Machine-learning estimates, not calculations

Th (100) grown on LaNbO₄ (010) by ML-estimated r2SCAN+rVV10 (remark: this method failed a lab check: work of separation) -> interfacial work of separation 1.28 J/m^2
R-3m PtCoO2(0001) on R-3 MgPdF6(0001) by ML-estimated r2SCAN+rVV10 (remark: this method failed a lab check: work of separation) -> interfacial work of separation 4.17 J/m^2
P4/mmm CuAu(001) on Cmcm HfSi2(021) by ML-estimated r2SCAN+rVV10 -> interfacial work of separation 3.2 J/m^2
Co₂MnSi (111) grown on FeNi₃ (100) by ML-estimated r2SCAN+rVV10 -> interfacial work of separation 4.64 J/m^2
TiC (100) grown on LiAlSi (100) by ML-estimated r2SCAN+rVV10 (remark: this method failed a lab check: work of separation) -> interfacial work of separation 2.33 J/m^2
C2/m NbSb2(10-1) on Pnnm Pd2B(110) by ML-estimated r2SCAN+rVV10 -> interfacial work of separation 1.67 J/m^2
Ag (001)–YB-ended aluminium diboride-structured YB₂ (112̄1) interface by ML-estimated r2SCAN+rVV10 (remark: this method has passed no lab check, and failed one on pairs that react) -> interfacial work of separation 1.94 J/m^2
P-6m2 TaN(10-10) on P-3m1 ZrTe2(0001) by ML-estimated r2SCAN+rVV10 -> interfacial work of separation 0.38 J/m^2
FeAl₆ (001) grown on NdCd (110) by ML-estimated r2SCAN+rVV10 -> interfacial work of separation 2.2 J/m^2
Cd (0001) grown on GdTaO₄ (001) by ML-estimated r2SCAN+rVV10 (remark: this method failed a lab check: work of separation) -> interfacial work of separation 0.47 J/m^2
Fm-3m Ir(111) on Pm-3m KMgH3(110) by ML-estimated r2SCAN+rVV10 (remark: this method failed a lab check: work of separation) -> interfacial work of separation 2.09 J/m^2
Pm-3m LaPb3(110) on Fm-3m Rh(111) by ML-estimated r2SCAN+rVV10 -> interfacial work of separation 2.86 J/m^2
LuRh₂ (110) grown on SbI₃ (011̄2) by ML-estimated r2SCAN+rVV10 (remark: this method failed a lab check: work of separation) -> interfacial work of separation 1.97 J/m^2
Pm-3m Ti3AlC(110) on P4/mmm NbIr(100) by ML-estimated r2SCAN+rVV10 -> interfacial work of separation 5.7 J/m^2
Nb (110) grown on Xe (110) by ML-estimated r2SCAN+rVV10 (remark: this method failed a lab check: work of separation) -> interfacial work of separation 0.2 J/m^2
R-3m Sb(01-15) on P63/m Nb3Te4(10-10) by ML-estimated r2SCAN+rVV10 -> interfacial work of separation 0.76 J/m^2